At the ML-r2SCAN+rVV10 level, Rb3AgSe2 (R-3c) shows a predicted smallest direct gap of 2.32 eV.
According to ML-HSE06 hybrid DFT, Gd3NbO7 (Pnma) has a predicted smallest direct gap of 4.48 eV.
According to ML-r2SCAN meta-GGA, SrCaNbN3 (Amm2) has a predicted smallest direct gap of 1.85 eV.
According to ML-HSE06 hybrid DFT, Sb4(CO4)(PO4)3 (Cm) has a predicted smallest direct gap of 2.10 eV.
At the ML-r2SCAN+rVV10 level, Ca4Se3I2 (P21) shows a predicted smallest direct gap of 3.29 eV.
At the ML-r2SCAN+U level, hodgkinsonite (Zn2MnSiO4(OH)2) shows a predicted smallest direct gap of 2.09 eV.
At the ML-HSE06 hybrid DFT level, BaTeF (Pmmm) shows a predicted smallest direct gap of 1.72 eV.
According to ML-r2SCAN meta-GGA, SbO(PO4) (P4/n) has a predicted smallest direct gap of 3.64 eV.
At the ML-r2SCAN+U level, CuFeTiO4 (P1) shows a predicted smallest direct gap of 0.93 eV.
According to ML-HSE06 hybrid DFT, Li2CdSnS4 (I-42m) has a predicted smallest direct gap of 3.06 eV.
According to ML-GW (G₀W₀@r2SCAN), La3PdB5S14 (P-1) has a predicted smallest direct gap of 1.80 eV.
At the ML-HSE06 hybrid DFT level, Ba2SmNi2NbO8 (I4/mcm) (remark: 4f levels left out) shows a predicted smallest direct gap of 2.94 eV.